# Properties predicted by machine learning for real and hypothetical materials (not first-principles results)

Calculations on the neutral point defect V_Rh in K2BaRhO4 (space group I-4m2) (Rh-rich) with ML-r²SCAN yield a defect formation energy of 3.58 eV.